Approximate values from a learned model for possibly hypothetical materials.

We ran an ML model of the study of adsorption in HSE06+D4 (starting from r2SCAN's structures) on a (100) slab of C14Hf2LaTa13 (space group #12) and found that its nitrogen adsorption energy E_ads at the HSE06-D4 level is -1.47 eV.
We ran ML-r2SCAN+rVV10 on glassy Lu22Sr9.2Hf8.8O59.9 (remark: a learned potential made the glass) and found that its modulus of elasticity is 102 GPa.
When a LaZn4/Si(100) stack, with interfacial B is calculated with ML-r2SCAN with HSE06 band edges (remark: this method failed a lab check), the electron barrier height is 0.38 eV.
We ran ML-DFT (r2SCAN) on Va_Al[0] in Al5GeTi2 (space group #65) (Al-rich limit) and found that its defect formation enthalpy ΔHf is 1.66 eV.
When a Pb(001) coating on NaF(110) is calculated with ML-r2SCAN+rVV10 with HSE06 band edges, the electron barrier height is 3.68 eV.
When F20In3N2O2Sc3 (space group #2) is calculated with ML-hybrid DFT (HSE06), the predicted band gap Eg is 4.90 eV.
When CuNi2O8Ta2 (space group #14) is calculated with ML-hybrid DFT (HSE06), the clamped-ion dielectric permittivity ε(∞) is 4.62.
When Al3Sb3Si4 (space group #7) (temperature: 300) is calculated with ML-r2SCAN+rVV10, the direction-averaged phonon thermal conductivity of the isotopically pure crystal at room temperature from the Boltzmann transport equation with r2SCAN is 24.9 W m⁻¹ K⁻¹.
We ran ML-DFT (r2SCAN) on the (0001) surface of AlGaPt2 (space group P-31m) and found that its OOH adsorption energy using the regularized-restored SCAN (r²SCAN) functional is 3.28 eV.
When CoAl(110) on CaWO4(112) (scheelite structure) is calculated with ML-r2SCAN+rVV10 with HSE06 band edges, the electron barrier height is 1.25 eV.
When two-layer AlMoS4 is calculated with ML-r2SCAN+rVV10 (remark: this method failed a lab check), the W_sep is 0.310 J m-2.
When AgGaSSe (space group #9) is calculated with ML-r2SCAN and r2SCAN+rVV10, the clamped-ion dielectric permittivity ε(∞) is 6.97.